Surrogate-model predictions

Task: estimate the surrogate r²SCAN+rVV10 result for Rh(111) on LaPO4(001) (monazite structure) (remark: this method failed a lab check: a work of adhesion's change between two substrates).
Answer: ideal work of separation 0.94 J m⁻²

Q: What does surrogate r²SCAN+rVV10 give for Cmcm YSi(111) on F-43m InP(110) (remark: this method failed a lab check: work of separation)?
A: The ideal work of separation is 1.32 J m⁻².

Q: What does surrogate r²SCAN+rVV10 give for R-3m Bi(0001) on I4/mcm Hf2Ge(112)?
A: The ideal work of separation is 1.89 J m⁻².

Q: What does surrogate r²SCAN+rVV10 give for P213 FeSi(110) on Pm-3m KHgF3(110)?
A: The ideal work of separation is 2.51 J m⁻².

Task: estimate the surrogate r²SCAN+rVV10 result for the cubic Ir$_3$Ge$_7$(110)/monoclinic Ta$_6$S(001) interface.
Answer: ideal work of separation 4.82 J m⁻²

Task: estimate the surrogate r²SCAN+rVV10 result for the rhombohedral PdCoO$_2$(0001)/cubic Nb$_3$Pt(111) interface.
Answer: ideal work of separation 5.18 J m⁻²

Q: What does surrogate r²SCAN+rVV10 give for the nickel monoaluminide (110)–rock salt-structured sodium chloride (110) interface (remark: this method failed a lab check: a work of adhesion's change between two substrates)?
A: The ideal work of separation is 0.4 J m⁻².

Q: What does surrogate r²SCAN+rVV10 give for P21/m HfS3(001) on R-3m RbTbS2(10-14)?
A: The ideal work of separation is 0.29 J m⁻².

Q: What does surrogate r²SCAN+rVV10 give for the orthorhombic Ru$_5$Si$_3$(010)/AuCu3-type TmIn$_3$(111) interface?
A: The ideal work of separation is 2.83 J m⁻².

Task: estimate the surrogate r²SCAN+rVV10 result for the fcc rhodium(100)/hexagonal tungsten disulfide (0001) interface (remark: this method failed a lab check: work of separation).
Answer: ideal work of separation 1.8 J m⁻²

Q: What does surrogate r²SCAN+rVV10 give for the tetragonal titanium aluminide (101)/face-centered cubic silver(110) interface?
A: The ideal work of separation is 2.36 J m⁻².

Q: What does surrogate r²SCAN+rVV10 give for the CsCl-type NdHg(100)/tetragonal titanium aluminide (110) interface?
A: The ideal work of separation is 2.35 J m⁻².

Task: estimate the surrogate r²SCAN+rVV10 result for the cubic boron nitride (110)/monoclinic neodymium niobate (010) interface.
Answer: ideal work of separation 1.48 J m⁻²

Task: estimate the surrogate r²SCAN+rVV10 result for the PbFCl-type calcium hydride bromide (001)/cubic silver hexafluoroantimonate (110) interface.
Answer: ideal work of separation 0.28 J m⁻²

Task: estimate the surrogate r²SCAN+rVV10 result for the cubic TiIr$_3$(110)/orthorhombic cobalt monoboride (210) interface.
Answer: ideal work of separation 4.69 J m⁻²

Task: estimate the surrogate r²SCAN+rVV10 result for the ruthenium aluminide (110)–fluorite-structured lead fluoride (111) interface (remark: this method failed a lab check: a work of adhesion's change between two substrates).
Answer: ideal work of separation 0.98 J m⁻²